Output of a DFT surrogate for known or invented materials (not calculations).

With ML-r²SCAN, we obtain for Y₃ThPa₃Ge₂Si₁₁ in Pm, No. 6 an ε″ (interband, 5 eV) of 10.8.
Calculations on Th6AsAg in Pm-3 with ML-r²SCAN yield an ε″ (interband, 5 eV) of 6.23.
With ML-r²SCAN, we obtain for Co2Ni3In in R3m an ε″ (interband, 5 eV) of 6.50.
With ML-r²SCAN, we obtain for Y₃Cu₄Si₂ in C2/m, No. 12 an ε″ (interband, 5 eV) of 8.44.
With ML-r²SCAN, we obtain for Mg2AlPd8 in C2/m an ε″ (interband, 5 eV) of 5.09.
With ML-r²SCAN, we obtain for ScAsAl in Cmm2 an ε″ (interband, 5 eV) of 10.9.
Calculations on TiZn3 in Pm-3m with ML-r²SCAN yield an ε″ (interband, 5 eV) of 12.7.
Calculations on Hf₂CuIn in P4mm, No. 99 with ML-r²SCAN yield an ε″ (interband, 5 eV) of 10.0.
Calculations on YbAgSi in P6̄2m, No. 189 with ML-r²SCAN yield an ε″ (interband, 5 eV) of 7.18.
With ML-r²SCAN, we obtain for Y₃Zr₆GaCuRh in P1̄, No. 2 an ε″ (interband, 5 eV) of 7.56.
With ML-r²SCAN, we obtain for Ti₂VGa₅B₂ in P4/mbm, No. 127 an ε″ (interband, 5 eV) of 14.5.
With ML-r²SCAN, we obtain for TiNbCSb in P-6m2 an ε″ (interband, 5 eV) of 12.5.